* As2 Cs1 K1 O6 (010) in P2_1/m, monoclinic: ML-r2SCAN meta-GGA ionization potential 6.7 eV